Machine-learning estimates, not calculations

When Te on Ge's site next to interstitial vanadium (V, which isn't a vacancy) in diamond-cubic Ge (Fd-3m) is calculated with surrogate HSE, the binding energy for Fermi level at the conduction band minimum (isolated defects minus complex) is 0.64 eV.
We ran ML-HSE06 on In on B's site next to N on As's site in zinc-blende BAs and found that its equilibrium binding energy at the valence band's top is 1.04 eV.
We ran surrogate HSE06 on Na on Sn's site next to interstitial F in rutile SnO2 and found that its binding energy of the complex formed via Na_Sn(0) + F_i(0) → Na_Sn–F_i(0) is 1.58 eV.
We ran ML-estimated HSE06 on a complex of substitutional titanium on the zirconium sublattice and tungsten on the zirconium site in baddeleyite (ZrO2) and found that its binding energy of the +3 complex is -0.04 eV.
We ran ML-predicted HSE06 on an interstitial Cr atom next to Li on the Sc sublattice in bixbyite Sc2O3 and found that its binding energy (positive if they attract) (between neutral defects) is 7.02 eV.
When the Ge_Si-Li_Si complex in 4H-SiC (P63mc) is calculated with ML-HSE06, the binding energy for all-neutral constituents is -0.04 eV.
When barium substituting for lanthanum paired with a missing lanthanum atom in rhombohedral LaAlO3 is calculated with estimated HSE06, the complex binding energy for total charge -2 is 0.42 eV.
When a nearest-neighbor pair of interstitial carbon and an Ag_Si substitution in Si-I is calculated with ML-HSE06, the neutral-state association energy is 1.44 eV.